These calculated values have been blurred a little, so none is exact

Calculations on a niobium atom occupying a hafnium lattice site complexed with an indium atom occupying a hafnium lattice site in monoclinic HfO₂ (space group P2₁/c) with approximate HSE06 yield a binding energy for neutral defects (> 0 is attractive) of 3.24 eV.
With approximate HSE06, we obtain for interstitial hydrogen complexed with an indium atom occupying a tin lattice site in cassiterite (SnO₂) a binding energy for (In_Sn-Hᵢ)× from In_Sn′ + Hᵢ• (> 0 is attractive) of 0.67 eV.
With approximate HSE06, we obtain for Sn on In's site next to interstitial O in InGaZnO4 (space group P2/m) (an ordered alloy) a binding energy for (Sn_In-Oᵢ)•• from Sn_In• + Oᵢ• (> 0 is attractive) of -0.61 eV.
With approximate HSE06, we obtain for interstitial lithium complexed with an aluminum atom occupying a silicon lattice site in α-quartz SiO₂ a binding energy for (Al_Si-Liᵢ)• from Al_Si× + Liᵢ• (> 0 is attractive) of -0.17 eV.
With approximate HSE06, we obtain for a carbon interstitial complexed with a sulfur atom occupying a carbon lattice site in 4H-SiC a binding energy for (S_C-Cᵢ)• from S_C•• + Cᵢ′ (> 0 is attractive) of 1.18 eV.
Calculations on Ca on Al's site next to interstitial Cu in α-Al2O3 (space group R-3c) with approximate HSE06 (remark: the host may rearrange around Ca_Al–Cu_i(-2); the host may rearrange around Cu_i(-1)) yield a binding energy for (Ca_Al-Cuᵢ)′′ from Ca_Al′ + Cuᵢ′ (> 0 is attractive) of 0.62 eV.
With approximate HSE06, we obtain for interstitial hydrogen complexed with interstitial hydrogen in hexagonal GaN a binding energy for neutral defects (> 0 is attractive) of 2.37 eV.
With approximate HSE06, we obtain for a substitutional gallium atom complexed with a substitutional aluminum atom in diamond cubic Si (space group Fd-3m) a binding energy for (Al_Si-Ga_Si)′ from Al_Si′ + Ga_Si′ + h⁺ (> 0 is attractive) of 0.55 eV.
With approximate HSE06, we obtain for a monovacancy complexed with a substitutional arsenic atom in diamond-cubic Ge a binding energy for Fermi energy at mid-gap (> 0 is attractive) of 0.82 eV.
Calculations on an oxygen vacancy defect complexed with a calcium atom occupying a zirconium lattice site in monoclinic ZrO₂ with approximate HSE06 yield a binding energy for (Ca_Zr-Vac_O)′′ from Ca_Zr′′ + Vac_O× (> 0 is attractive) of -0.38 eV.
With approximate HSE06, we obtain for Zn on Ga's site next to Zn on Ga's site in beta-Ga2O3 (space group C2/m) a binding energy for (Zn_Ga-Zn_Ga)′ from Zn_Ga′ + Zn_Ga× (> 0 is attractive) of 0.53 eV.
With approximate HSE06, we obtain for F on O's site next to Ge on In's site in bixbyite In2O3 (space group Ia-3) a binding energy for (F_O-Ge_In)•• from F_O• + Ge_In• (> 0 is attractive) of -0.15 eV.
With approximate HSE06, we obtain for interstitial hydrogen complexed with a boron atom occupying a beryllium lattice site in bromellite (BeO) a binding energy for neutral defects (> 0 is attractive) of 4.87 eV.
Calculations on a germanium vacancy defect complexed with a boron atom occupying a germanium lattice site in zinc-blende SiGe (an ordered alloy) with approximate HSE06 (remark: B_Ge–v_Ge(-2) can rearrange into a lower defect; v_Ge(-1) can rearrange into a lower defect) yield a binding energy for (B_Ge-Vac_Ge)′′ from B_Ge′ + Vac_Ge′ (> 0 is attractive) of 0.14 eV.
With approximate HSE06, we obtain for a zirconium atom occupying a lanthanum lattice site complexed with a strontium atom occupying a lanthanum lattice site in hexagonal La₂O₃ (remark: a level of Zr_La(0) may be missing) a binding energy for neutral defects (> 0 is attractive) of 4.58 eV.
With approximate HSE06, we obtain for an yttrium atom occupying a zirconium lattice site complexed with a tantalum atom occupying a hafnium lattice site in HfZrO₄ (space group Pc) (an ordered alloy) a binding energy for (Ta_Hf-Y_Zr)′ from Ta_Hf× + Y_Zr′ (> 0 is attractive) of -0.06 eV.